Estimates, from a fitted model

For each compound: ML-estimated thermal conductivity [W m⁻¹ K⁻¹]; ML-estimated modulus of rigidity [GPa]; ML-estimated volume per atom [Å³]; ML-estimated Debye temperature [kelvins]
AgCsI2 = 0.262 5.5 41.3 99
Cd₀.₈₄Ba₀.₀₁₆Be₀.₀₂₄Mg₀.₁₂Se = 1.90 16 27.4 190
Li2 O6 S1 Zr1 = 3.14 54 10.81 570
Al2 Ca2 Cd1 Sn3 = 13.0 26 25.3 250
Zn0.84Be0.04Mg0.12Se0.94S0.06 (F-43m) = 3.42 27 22.6 270
Mn3Si1.94Sn0.06Te6 (P-31c) = 1.53 15 27.7 160
Ce1 S3 Y1 = 1.28 35 23.3 300
K2BaSr15Sb11 = 1.05 17 37.3 200
hexagonal Hg1 Rb6 S4 (P6₃mc) = 0.78 9 33.8 160
Bi1 K1 Zn1 = 2.11 15 32.1 170
Rb2Ag7HS5 = 0.274 12 21.9 160
Ag1 K1 N2 O4 = 1.05 8 15.82 200
ZrSbRu = 9.3 60 19.63 280
Cs2B10H6S19 = 2.44 7.8 21.0 210
Cu₀.₆Li₀.₄O₁.₈₇ = 5.2 33 10.07 410
Ca1 O7 Si2 Ti1 = 3.42 66 11.70 640
TeBr₄ (tellurium tetrabromide) = 0.54 5.6 35.4 110
Tb0.45Ti0.55CoSb = 3.92 64 18.55 350
Ni1 O9 P1 Sn2 = 5.5 53 12.63 450
Y0.995La0.005PO4 (I41/amd) = 10.1 64 11.95 570
Co0.6Ni0.4P = 13.6 90 12.00 490
Ag1 Al5 Te8 = 1.64 18 30.6 200
monoclinic Eu1 S6 Ta2 (C2/m) = 2.18 26 22.1 220
B7 I1 O13 Zn3 = 6.8 80 9.77 640
Ce1 Mn6 Si6 = 5.1 110 13.41 590
Zn0.3Cd0.7Se = 3.32 19 26.4 200
As7 Na2 Ni12 = 9.3 50 13.56 320
In2 Se5 Ti1 = 0.87 18 25.4 200
Au1 S2 V14 = 7.0 78 13.64 420
Sr5Ga2Sb6 = 1.09 23 32.3 220
Cu₀.₁₈Hf₀.₃Rh₀.₇Se₂ = 1.50 33 20.1 230
triclinic As1 B3 Li2 O8 (P-1) = 4.80 48 9.69 600